Estimates for ideal, clean interfaces

formula & theory & remark & work of separation [J/m²] \\
\hline
P-3m1 SiTe2(0001) on I4/mcm Hf2Si(001) & ML-r2SCAN+rVV10 & - & 3.2 \\
cubic TmAu (110) on tetragonal Ti$_{3}$Ge (110) & ML-r2SCAN+rVV10 & - & 2.5 \\
monoclinic TaSb$_{2}$ (10$\bar{1}$) on trigonal GeO$_{2}$ (01$\bar{1}$1) & ML-r2SCAN+rVV10 & this method failed a lab check: work of separation & 1.6 \\
tetragonal CoPt (100) on rhombohedral MgCO$_{3}$ (10$\bar{1}$4) & ML-r2SCAN+rVV10 & this method failed a lab check: work of separation & 0.6 \\
rhombohedral SbI$_{3}$ (01$\bar{1}$2) on hexagonal Li$_{3}$P (10$\bar{1}$0) & ML-r2SCAN+rVV10 & - & 0.9 \\
hexagonal Sc$_{5}$Ge$_{3}$ (10$\bar{1}$0) on tetragonal AgLaOS (102) & ML-r2SCAN+rVV10 & this method failed a lab check: work of separation & 2.5 \\
orthorhombic FeAl$_{3}$Si$_{2}$ (001) on cubic SrMg (100) & ML-r2SCAN+rVV10 & - & 2.6 \\
Al (001) on a CaCO$_{3}$ (10$\bar{1}$4) substrate & ML-r2SCAN+rVV10 & this method failed a lab check: a work of adhesion's change between two substrates & 0.5 \\
CuAu (101) on a Sn-terminated Zr$_{2}$SnC (0001) substrate & ML-r2SCAN+rVV10 & this method has passed no lab check, and failed one on pairs that react & 2.2 \\
F-43m BeSe(100) on P41212 SiO2(001) & ML-r2SCAN+rVV10 & - & 2.9 \\
tetragonal NbRu (101) on rhombohedral Y$_{2}$C (0001) & ML-r2SCAN+rVV10 & - & 3 \\
P-4m2 Ga2AsP(100) [zincblende (110)] on P-43m Cu3NbSe4(100) & ML-r2SCAN+rVV10 & - & 0.6 \\
tetragonal Hf$_{5}$Te$_{4}$ (110) on orthorhombic perovskite GdGaO$_{3}$ (001) & ML-r2SCAN+rVV10 & this method failed a lab check: work of separation & 1.3 \\
A15 W (110) on 3C-Ag (110) & ML-r2SCAN+rVV10 & - & 3.2 \\
tetragonal Sr$_{3}$Ti$_{2}$O$_{7}$ (001) on orthorhombic AgCuS (010) & ML-r2SCAN+rVV10 & - & 0.4 \\
trigonal SrZn$_{2}$P$_{2}$ (0001) on trigonal SrMg$_{2}$Sb$_{2}$ (0001) & ML-r2SCAN+rVV10 & - & 0.9 \\